Sc2Ti7Ni3B4 in Cmc21 by ML-r2SCAN meta-GGA → ρλ along the worst axis 59 ×10⁻¹⁶ Ω m²
monoclinic Sr3Zn3Ga in C2/m by ML-r2SCAN meta-GGA → ρλ along the worst axis 51 ×10⁻¹⁶ Ω m²
monoclinic Hf2TiCoMo3As4 in Pm by ML-r2SCAN meta-GGA → ρλ along the worst axis 46.8 ×10⁻¹⁶ Ω m²
HfScAu4Zn2 in R-3m by ML-r2SCAN meta-GGA → ρλ along the worst axis 12.4 ×10⁻¹⁶ Ω m²
tetragonal In8Ge5Sb in I-4 by ML-r2SCAN meta-GGA → ρλ along the worst axis 34.2 ×10⁻¹⁶ Ω m²
rhombohedral Ti2Ag5Zn12 in R-3m by ML-r2SCAN meta-GGA → ρλ along the worst axis 26.2 ×10⁻¹⁶ Ω m²
tetragonal Ni6GaSb in P4/mmm by ML-r2SCAN meta-GGA → ρλ along the worst axis 34.8 ×10⁻¹⁶ Ω m²
HfTa24Mn2Ni3Pt9 in P4/mmm by ML-r2SCAN meta-GGA → ρλ along the worst axis 34.2 ×10⁻¹⁶ Ω m²